Note: every value here is a machine-learned estimate of the named method's result; none was calculated or measured. Some random noise has been added.

For a complex of one vacancy and one Te and one Se on adjoining lattice sites in diamond-cubic Ge (remark: all defects neutral), we find the ML-predicted HSE06 total vacancy-dopant binding energy to be about 5.0 eV.
Applied to the Hf_i defect at the interface of HfGe on Si(111) (remark: an idealized interface), ML-predicted r2SCAN gives the segregation energy per atom (most stable interface position minus a position inside the semiconductor) as -3.1 eV.
Evaluating the work of separation for Cr(110) on sinoite-type Si2N2O(110) with sulfur at a coverage of 0.42 ML trapped beneath the film (remark: this method failed its lab check) with ML-predicted r2SCAN+rVV10 gives 0.6 J m-2.
This section concerns substitutional sulfur on the Si site at the boundary between Si(110) and a film of LaSn3 (relaxed from COD 5910073) (remark: an idealized interface), whose segregation energy (negative when the best interface site is more stable than a site inside the semiconductor) in ML-predicted r2SCAN is -3.15 eV.
Note on Li on Si's site next to interstitial Mn in zinc-blende SiGe (F-43m, an ordered alloy): binding energy of the complex (neutral defects, > 0 is attractive) with ML-predicted HSE06 is about 2.1 eV.
Our ML-predicted r2SCAN+rVV10 estimate of the relaxed work of adhesion for an overlayer of Cu3Au(111) on rutile-type IrO2(110) with a sheet density of 6.7e14 chlorine atoms per cm² at the buried interface (remark: this method has passed no lab check, and failed one on pairs that react) is 0.8 J m-2.
Within the ML-predicted HSE06 approximation, the binding energy (positive if they attract) (between neutral defects) for the F-Au pair (F<sub>i</sub>–Au<sub>B</sub>) in zinc blende boron nitride takes the value about 1.5 eV.
With exchange and correlation described by ML-predicted HSE06, the binding energy E_b for neutral pair from neutral constituents (> 0 is attractive) for a pair made of a La substitutional on Ge and a Zr substitutional on Si in zincblende Si0.5Ge0.5 (atomically ordered alloy) is 2.60 eV.
Entry for NiAl(110) on TaN(11-20) (ε-TaN type) with hydrogen at 1/4 monolayer coverage trapped beneath the film (remark: this method has passed no lab check, and failed one on pairs that react): ML-predicted r2SCAN+rVV10 work of separation (relaxed, with the impurity staying on whichever surface gives the lower energy) = 1.3 J m-2.
Property: relaxed film-substrate work of separation; system: the interface between Ca(001) and aluminium diboride-type ScB2(10-11) containing oxygen at a dose of 2.4e14 cm^-2 (remark: this method has passed no lab check, and failed one on pairs that react); ML-predicted r2SCAN+rVV10 value: 1.7 J m-2.
For reference, the ML-predicted r2SCAN segregation energy (negative when the best interface site is more stable than a site inside the semiconductor) for one boron atom in an interstitial position at the interface of IrO2 on Si(111) (remark: an idealized interface) is -2.81 eV.
System: substitutional La next to substitutional As in germanium; functional: ML-predicted HSE06; Eb for neutral pair from neutral constituents (positive if bound): 1.9 eV.
For reference, the ML-predicted r2SCAN segregation energy (final minus initial energy as the dopant leaves the semiconductor interior for the best interface site) for the niobium interstitial at the interface of Si(111) with an overlayer of Cd (hcp) (remark: an idealized interface) is about -0.8 eV.
